Estimates for ideal, clean interfaces

formula & theory & remark & ideal work of separation [J/m2] \\
\hline
P6_3/mmc Co(10-10)/P-62m Pd2Si(10-10) stack & ML-predicted r2SCAN+rVV10 & - & 3.43 \\
Im-3m W(111)/P2_1/m HfSe3(001) stack & ML-predicted r2SCAN+rVV10 & this method failed a lab check: work of separation & 2.58 \\
P4_2/nmc Zn3P2(001)/P-43m Cu3TaSe4(100) stack & ML-predicted r2SCAN+rVV10 & - & 0.78 \\
P-3m1 Ni2In3(10-10)/Pm-3m YPt3(111) stack & ML-predicted r2SCAN+rVV10 & - & 2.77 \\
Pnma Ca2Si(011) on Fm-3m PbF2(111) & ML-predicted r2SCAN+rVV10 & - & 1.4 \\
P6/mmm YbSi2(11-21) on R-3c AlF3(01-12) & ML-predicted r2SCAN+rVV10 & this method failed a lab check: work of separation & 0.79 \\
Pm-3m ThRh3(111)/P6_3/mmc Nb2GaC(0001) stack & ML-predicted r2SCAN+rVV10 & - & 4.61 \\
P6_3mc BeO(10-10)/P-3c1 Mg4Nb2O9(0001) stack & ML-predicted r2SCAN+rVV10 & - & 1.64 \\
P2_1/c MoO2(010)/P-3m1 HfS2(0001) stack & ML-predicted r2SCAN+rVV10 & this method failed a lab check: work of separation & 0.21 \\
P63/mmc C(0001) on Pnma PbCl2(001) & ML-predicted r2SCAN+rVV10 & this method failed a lab check: work of separation & 0.25 \\
Pm-3m YbPd(111)/Pnnm PtGe2(110) stack & ML-predicted r2SCAN+rVV10 & - & 2.77 \\
Im-3m Ta(110) on Fd-3m Si(100) & ML-predicted r2SCAN+rVV10 & this method failed a lab check: work of separation & 3.88 \\
P6_3/mmc Co(0001)/Pnma IrGe(001) stack & ML-predicted r2SCAN+rVV10 & - & 3.23 \\
R-3 CaSnF6(01-12)/F-43m CdSe(110) stack & ML-predicted r2SCAN+rVV10 & - & 0.46 \\
Cmcm FeAl6(001)/Fm-3m CeO2(111) stack & ML-predicted r2SCAN+rVV10 & this method failed a lab check: work of separation & 2.3 \\
Pnnm CrB4(101)/P6_3/mmc Ho(10-10) stack & ML-predicted r2SCAN+rVV10 & - & 3.83 \\